Estimates, from a fitted model

# ML-estimated band gap [eV]
Zn0.1Co2.9O4 [Fd-3m], 1.69
Yb2CdO4, 4.11
Cs2GeS3, 3.29
Zn3P1.7V0.3Pb3MoO14, 3.25
K2Pt0.92Pd0.08Se2 [#71], 1.46
CsCa0.95Tm0.05Br2.4I0.6, 5.92
La3WBr3O6, 3.58
Tl0.96K0.04Hg3Sb2Br3 [#57], 1.65